Estimated by a model fitted to DFT

estimated r²SCAN+rVV10 run on corundum-type Mg₄Nb₂O₉(0001) with a hexagonal LiO(0001) overlayer finished: work of separation = 1.83 J m⁻²
estimated r²SCAN+rVV10 run on trigonal Ni₂In₃(0001) with a fluorite-type PtIn₂(111) overlayer finished: work of separation = 2.5 J m⁻²
estimated r²SCAN+rVV10 run on rhombohedral In₆WO₁₂(0001) with a CaCu5-type ThIr₅(0001) overlayer (remark: this method failed a lab check: work of separation) finished: work of separation = 2.22 J m⁻²
estimated r²SCAN+rVV10 run on cubic Ir(110) with a tetragonal MnPd(001) overlayer finished: work of separation = 5.2 J m⁻²